Machine-learning estimates, not calculations

| crystal | symmetry | case | functional | result |
|---|---|---|---|---|
| ZrO2 | P42/nmc | Pd_int with charge +2, tetragonal | ML-r2SCAN | diffusion barrier 2.28 eV |
| GaP | - | +1 state of the Na interstitial, zinc-blende | surrogate r2SCAN | migration enthalpy 1.04 eV |
| Ni | Fm-3m | B hopping via vacancies, fcc, on Ni's site, paired with a vacancy of Ni | surrogate r2SCAN | migration enthalpy 1.16 eV |
| SiO2 | P3221 | +3 state of the As interstitial, α-quartz | ML-predicted r2SCAN | migration barrier 0.57 eV |